| compound | space group | functional | εs |
|---|---|---|---|
| CaLaCrHfO6 | P2_1, No. 4 | ML-r2SCAN+U, with HSE06's ε∞ | 21.8 |
| WN2 | P-6m2 | ML-r²SCAN | 15.1 |
| yttrium manganite | P1, No. 1 | ML-r2SCAN+U and HSE06 | 17.0 |
| MgMo2O2(AsO4)2 | P1, No. 1 | ML-r2SCAN+U and HSE06 | 12.2 |
| CdMn4O5 | Cmc21 | ML-r²SCAN | 10.8 |
| AgGeAsO4 | I-4 | ML-r²SCAN | 7.6 |
| lanthanum iron borate | Pa-3, No. 205 | ML-r2SCAN+U, with HSE06's ε∞ | 16.0 |
| Ca3AgPBr4O6 | P2/c | ML-r²SCAN | 10.3 |
| Mg3Al2O6 | I4/mmm, No. 139 | ML-r²SCAN | 13.7 |
| GdAmV2O8 | I-4m2 | ML-r2SCANh | 12.9 |
| Ti3RuO8 | P2/c, No. 13 | ML-r2SCAN+U, with HSE06's ε∞ | 71 |
| UMnNiHgO6 | C2/c, No. 15 | ML-r2SCAN+U and HSE06 | 14.5 |